# Surrogate-model predictions for real and hypothetical materials (not calculations)

When the Sc-Al-Cr compound Sc₅Al₉Cr (space group P6̄) is calculated with ML-r²SCAN, the interband ε2 (0.5 eV) is 63.

We ran ML-r²SCAN on the strontium rhodium antimonide Sr₂Rh₃Sb₄ (space group Fmmm) and found that its interband ε2 (0.5 eV) is 25.9.

When Hf3CN (space group Cmcm) is calculated with ML-r²SCAN, the interband ε2 (0.5 eV) is 35.7.

When the Au-Ga-Al compound Au₆GaAl₅ (space group Cmmm) is calculated with ML-r²SCAN, the interband ε2 (0.5 eV) is 92.

When Fe₆Si₅Ni₅Rh₄ (space group C2) is calculated with ML-r²SCAN, the interband ε2 (0.5 eV) is 59.

We ran ML-r²SCAN on the tantalum vanadium nickel germanide TaV₃Ni₁₀Ge₁₀ (space group Fm3̄m) and found that its interband ε2 (0.5 eV) is 61.

We ran ML-r²SCAN on Y2TlZn3 (space group P63/mmc) and found that its interband ε2 (0.5 eV) is 68.

We ran ML-r²SCAN on the Ba-Au-Ga compound Ba₂Au₇Ga₁₂ (space group P6̄) and found that its interband ε2 (0.5 eV) is 125.